Surrogate-model predictions

ML-predicted r2SCAN+rVV10 predicts that a film of cubic HfRu(110) on hexagonal Ti2InN(0001) has a work per unit area to separate the interface into two free surfaces of 4.85 J/m².
ML-predicted r2SCAN+rVV10 predicts that Pbca ZnSb(010) on P21/c ZrO2(111) has a work per unit area to separate the interface into two free surfaces of 0.57 J/m².
ML-predicted r2SCAN+rVV10 gives a film of cubic V3Sn(111) on cubic LaSn3(111) a work per unit area to separate the interface into two free surfaces of 2.77 J/m².
ML-predicted r2SCAN+rVV10 predicts that a film of hexagonal Re(0001) on tetragonal Nb5Si3(110) has a work per unit area to separate the interface into two free surfaces of 4.58 J/m².
ML-predicted r2SCAN+rVV10 predicts that W(110) on Ni2Si(100) (Co2Si structure) (remark: this method has passed no lab check, and failed one on pairs that react) has a reversible work per unit area to separate the interface into two free surfaces of 4.39 J/m².
ML-predicted r2SCAN+rVV10 gives Ag(001)/Ti-ended TiB2(0001) (remark: this method has passed no lab check, and failed one on pairs that react) a reversible work per unit area to separate the interface into two free surfaces of 3.33 J/m².
ML-predicted r2SCAN+rVV10 gives a film of cubic CoSi2(111) on orthorhombic Nb2C(100) a work per unit area to separate the interface into two free surfaces of 3.4 J/m².
ML-predicted r2SCAN+rVV10 gives Ta(110)/NiGe(111) (remark: this method has passed no lab check, and failed one on pairs that react) a reversible work per unit area to separate the interface into two free surfaces of 4.01 J/m².
ML-predicted r2SCAN+rVV10 gives a film of orthorhombic YF3(010) on cubic HfO2(111) a work per unit area to separate the interface into two free surfaces of 1.05 J/m².
ML-predicted r2SCAN+rVV10 predicts that Pm-3m YMg(110) on Pm-3m MgPd(111) has a work per unit area to separate the interface into two free surfaces of 2.82 J/m².
ML-predicted r2SCAN+rVV10 gives Ir(111)/Nb2C(01−12) (remark: this method has passed no lab check, and failed one on pairs that react) a reversible work per unit area to separate the interface into two free surfaces of 4.5 J/m².
ML-predicted r2SCAN+rVV10 predicts that a film of orthorhombic Ti6Ge5(011) on orthorhombic TiGe2(111) has a work per unit area to separate the interface into two free surfaces of 3.12 J/m².
ML-predicted r2SCAN+rVV10 predicts that a film of rhombohedral Bi(0001) on Cu3Au-type NbIr3(110) has a work per unit area to separate the interface into two free surfaces of 2.97 J/m².
ML-predicted r2SCAN+rVV10 gives a film of orthorhombic PtSi(101) on hexagonal YGa2(11-20) a work per unit area to separate the interface into two free surfaces of 2.74 J/m².
ML-predicted r2SCAN+rVV10 predicts that a film of cubic YPd3(100) on cubic LaMg2(100) has a work per unit area to separate the interface into two free surfaces of 3.18 J/m².
ML-predicted r2SCAN+rVV10 gives a film of CsCl-type HoMg(100) on hexagonal Mg(0001) a work per unit area to separate the interface into two free surfaces of 1.62 J/m².
ML-predicted r2SCAN+rVV10 gives a film of orthorhombic Y4C5(110) on cubic YMg(100) a work per unit area to separate the interface into two free surfaces of 1.98 J/m².
ML-predicted r2SCAN+rVV10 predicts that a film of triclinic HfZrO4(001) [baddeleyite (001)] on rhombohedral BaSnF6(10-10) has a work per unit area to separate the interface into two free surfaces of 1.3 J/m².
ML-predicted r2SCAN+rVV10 predicts that a film of hexagonal MoP(10-10) on rhombohedral MoS2(0001) (remark: this method failed a lab check: work of separation) has a work per unit area to separate the interface into two free surfaces of 0.37 J/m².
ML-predicted r2SCAN+rVV10 gives Al(111)/rock salt-structured TaN(110) (remark: this method has passed no lab check, and failed one on pairs that react) a reversible work per unit area to separate the interface into two free surfaces of 3.44 J/m².
ML-predicted r2SCAN+rVV10 gives Pnma Ir2Si(100) on I4/mcm Ta2Ni(101) a work per unit area to separate the interface into two free surfaces of 5.97 J/m².
ML-predicted r2SCAN+rVV10 predicts that Ni(001)/HfSiO4(100) (remark: this method failed a lab check: a work of adhesion's change between two substrates) has a reversible work per unit area to separate the interface into two free surfaces of 1.26 J/m².
ML-predicted r2SCAN+rVV10 gives a film of tetragonal VNi3(001) on tetragonal Mo2B(001) a work per unit area to separate the interface into two free surfaces of 5.95 J/m².
ML-predicted r2SCAN+rVV10 predicts that Pt(001)/SnO2-ended BaSnO3(001) (remark: this method failed a lab check: a work of adhesion's change between two substrates) has a reversible work per unit area to separate the interface into two free surfaces of 1.96 J/m².